# Machine-learning estimates for real and hypothetical materials

[ML-RPBE] KTa2MoSi6N12(10-10) surface (space group P-62m): adsorption energy of CO by RPBE = -1.45 eV
[an ML model of the study of adsorption in HSE06 (starting from r2SCAN's structures)] InGa35N36(11-20) surface (space group P3m1): adsorption energy of F by HSE06 = 0.43 eV
[an ML model of the study of adsorption in HSE06 (starting from r2SCAN's structures)] LaPbSnGe (space group Cmcm), (010) surface: adsorption energy of N by HSE06 = 0.87 eV
[an ML model of the study of adsorption in HSE06+D4 (starting from r2SCAN's structures)] Hf2PPo2(0001) surface (space group R-3m): adsorption energy of CO by HSE06+D4 = -0.21 eV
[an ML model of the study of adsorption in HSE06+D4 (starting from r2SCAN+rVV10's structures)] ZrAs(10-10) surface (space group P-6m2): adsorption energy of H by HSE06+D4 = -1.03 eV
[ML-RPBE] Ti2Au6Zn(1 1 -1) surface (space group C2/m): adsorption energy of O by RPBE = -0.94 eV
[an ML model of the study of adsorption in HSE06 (starting from r2SCAN's structures)] Mo9P2N4(10-10) surface (space group P-3c1): adsorption energy of H by HSE06 = -0.95 eV
[ML-DFT-r2SCAN] HfZr2C3(0 1 0) surface (space group Immm): adsorption energy of NH3 by r2SCAN = -0.86 eV
[an ML model of the study of adsorption in HSE06 (starting from r2SCAN's structures)] Ag2ZnSnS3Se (space group Cm), (010) surface: adsorption energy of O by HSE06 = 2.13 eV
[ML-DFT-r2SCAN] Ca3Zr2Sn6Rh2(3 0 1) surface (space group C2/m): adsorption energy of C by r2SCAN = 2.54 eV
[an ML model of the study of adsorption in HSE06 (starting from r2SCAN's structures)] NbCoIr (space group P63/mmc), (0001) surface: adsorption energy of H2O by HSE06 = -0.79 eV
[ML-RPBE] Ti4RhIr(1 1 3) surface (space group P4/mmm): adsorption energy of OH by RPBE = -2.00 eV
[an ML model of the study of adsorption in HSE06 (starting from r2SCAN's structures)] CsAu3Al2(1 1 0) surface (space group Pmmn): adsorption energy of COOH by HSE06 = -1.13 eV
[ML-RPBE] Na2Mo7N12(1 3 -3) surface (space group Cm): adsorption energy of N by RPBE = 0.58 eV
[ML-RPBE] SrFe2C2(1 0 1) surface (space group I4/mmm): adsorption energy of N by RPBE = -0.62 eV
[an ML model of the study of adsorption in HSE06 (starting from r2SCAN+rVV10's structures)] Au2BiSb(0001) surface (space group R-3m): adsorption energy of S by HSE06 = 0.05 eV